Machine-learning estimates for real and hypothetical materials (not first-principles results).

KGaTe2(102) slab in I-42d by ML-r2SCAN+rVV10 → E_surf 0.36 J/m²
TiBeSi(0001) slab in P63/mmc by ML-r2SCAN → E_surf 2.30 J/m²
Se2S(10-1) slab in P21/c by ML-r2SCAN+rVV10 → E_surf 0.17 J/m²
Cs2CaCl4(100) slab in Pnma by ML-r2SCAN+rVV10 → E_surf 0.25 J/m²